# Properties predicted by machine learning for real and hypothetical materials (not simulated directly)

When monoclinic Sc-Ti-Al-Ga compound ScTi11AlGa2 (C2/m, #12) is calculated with ML-DFT (r2SCAN), the resistivity times mean free path along best axis is 25.6 ×10⁻¹⁶ Ω m². When rhombohedral Ba4GdHfTiCrO4 (R-3, #148) is calculated with ML-r2SCAN+rVV10, the interband ε2 (0.75 eV) is 17.3. We ran ML-DFT (r2SCAN) on tetragonal Mg-Au-Zn compound Mg4Au3Zn (I4/mmm, #139) and found that its resistivity times mean free path along worst axis is 10.6 ×10⁻¹⁶ Ω m². We ran ML-DFT (r2SCAN) on a (010)-oriented surface of orthorhombic cesium silver fluoride (Cs2AgF4) (Cmce, #64) (from the bulk band edges) and found that its electron affinity is 3.07 eV. When tetragonal CRu4Ga3 (I4/mmm, #139) is calculated with ML-DFT (r2SCAN), the Debye temperature is 485 K. When orthorhombic lithium titanium nitride (LiTi2N3) (Cmcm, #63) is calculated with ML-DFT (r2SCAN), the electron mass (along c) is 0.38 m_e. We ran ML-r2SCAN+U on orthorhombic CoGeTa2O8 (Immm, #71) and found that its Young's modulus is 280 GPa. When the cubic BP (110)/L-Mg2NF (001) interface is calculated with ML-r2SCAN+rVV10, the shortest distance across is 1.65 Å. We ran ML-DFT (r2SCAN) on tetragonal holmium nickel antimonide (HoNiSb2) (P4/nmm, #129) and found that its formation energy with spin-orbit coupling is -0.71 eV/atom. We ran ML-r2SCAN+rVV10 on monoclinic Li5V4O12F (P2_1/c, #14) and found that its electron density of states mass is 11.9 m_e. When the (100) surface of AtGa2Te4 (P4/nnc) is calculated with ML-r2SCAN+rVV10, the tensile surface stress averaged over directions is 0.11 N/m. When monoclinic Mn-Co-Zn compound MnCo4Zn (C2/m, #12) is calculated with ML-DFT (r2SCAN), the rms Fermi velocity is 4.69 ×10⁵ m/s. When triclinic Pd-Mg compound Pd4Mg3 (P-1, #2) is calculated with ML-DFT (r2SCAN), the interband ε2 (0.75 eV) is 36.7. We ran ML-r2SCAN shifted to the HSE06 gap + SOC on tetragonal Cs2ZrIBr5 (I4mm, #107) and found that its estimated onset above band gap is 0.133 eV. When tetragonal strontium ruthenium gallium silicide (Sr2Ru5GaSi2) (P4/mbm, #127) is calculated with ML-DFT (r2SCAN), the bulk over shear modulus is 2.20. We ran ML-DFT (r2SCAN) on Zn5Pd2 (C2/c) and found that its cohesive energy with spin-orbit coupling is 2.52 eV/atom.